A fitted model's guesses for real and hypothetical materials (not calculations)

Task: estimate the ML-r2SCAN+rVV10 result for In2TlF7 (Cmmm, No. 65).
Answer: hole mass 4.0 m_e

Q: What does ML-r2SCAN+U give for double perovskite NbCoSr2O6 (Fm-3m, No. 225)?
A: The hole mass is 3.4 m_e.